a-SiO2/a-HfO2 (oxide layer: 50% Be + 50% Te) by ML-r2SCAN (remark: a learned potential made the glass; this method failed a lab check; the HfO2 is largely crystalline) → Vth change -0.420 V
amorphous SiO2/HfO2 with an oxide layer of 75% Ce and 25% Zr by ML-r2SCAN (remark: a learned potential made the glass; this method failed a lab check; the HfO2 is largely crystalline) → Vth change -0.440 V
a-SiO2/a-HfO2 (oxide layer: 75% Cs + 25% Al) by ML-r2SCAN (remark: a learned potential made the glass; this method failed a lab check; the HfO2 is largely crystalline) → Vth change -1.750 V
a-SiO2/a-HfO2 (oxide layer: 50% Mg + 50% Sn) by ML-r2SCAN (remark: a learned potential made the glass; this method failed a lab check; the HfO2 is largely crystalline) → Vth change -0.164 V
amorphous SiO2/HfO2 with an oxide layer of 50% Ag and 50% Ca by ML-r2SCAN (remark: a learned potential made the glass; this method failed a lab check; the HfO2 is largely crystalline) → Vth change -1.032 V
amorphous SiO2/HfO2 with an oxide layer of 50% Ge and 50% Mo by ML-r2SCAN (remark: a learned potential made the glass; this method failed a lab check; the HfO2 is largely crystalline) → Vth change -0.189 V
amorphous SiO2/HfO2 with an oxide layer of 75% Al and 25% Lu by ML-r2SCAN (remark: a learned potential made the glass; this method failed a lab check; the HfO2 is largely crystalline) → Vth change 0.025 V
a-SiO2/a-HfO2 (oxide layer: 50% Tc + 50% Ba) by ML-r2SCAN (remark: a learned potential made the glass; this method failed a lab check; the HfO2 is largely crystalline) → Vth change -0.846 V